According to ML-r²SCAN, orthorhombic VCrNiPd (Pmmm) has a lowest plasmon energy of 10.7 eV. At the ML-r²SCAN level, cubic Sr$_4$YAl$_2$Cu$_5$O$_{13}$ (Pm-3n) shows a lowest plasmon energy of 1.6 eV. At the ML-r²SCAN level, orthorhombic Pt$_2$GaSn (Pmmn) shows a lowest plasmon energy of 14.7 eV. According to ML-r²SCAN, Ba2Mg6In3 (P-62m) has a lowest plasmon energy of 9.9 eV. According to ML-r²SCAN, Mn2FeCoNi2 (P4mm) has a lowest plasmon energy of 12.9 eV. According to ML-r²SCAN, monoclinic Cu$_3$Au$_8$Ga$_2$ (P2/m) has a lowest plasmon energy of 11.7 eV. At the ML-r²SCAN level, DyPt2Si2 (#139) shows a lowest plasmon energy of 17.7 eV. At the ML-r²SCAN level, orthorhombic LaCo$_2$Zn$_3$ (Cmcm) shows a lowest plasmon energy of 12.9 eV.